Estimated by a model fitted to DFT

- Zr3Al3C5 (0001)/NaCl (100) junction: ML-estimated r2SCAN+rVV10 (remark: this method failed a lab check: work of separation) work of interfacial separation 0.42 J/m2
- Sr (10-11)/RbDyO2 (10-14) junction: ML-estimated r2SCAN+rVV10 (remark: this method failed a lab check: work of separation) work of interfacial separation 0.87 J/m2
- Co2B (211)/ZrB2 (11-20) junction: ML-estimated r2SCAN+rVV10 work of interfacial separation 4.14 J/m2
- Ta2Si (101)/NaHoS2 (10-14) junction: ML-estimated r2SCAN+rVV10 (remark: this method failed a lab check: work of separation) work of interfacial separation 1.37 J/m2